Properties predicted by machine learning (not first-principles results).

ML-r2SCAN+rVV10 shifted to the HSE06 gap run on Fe3ReMo3Se2S9 (space group I4/mcm) finished: 589 nm absorption coefficient due to k-conserving transitions = 20.0 per μm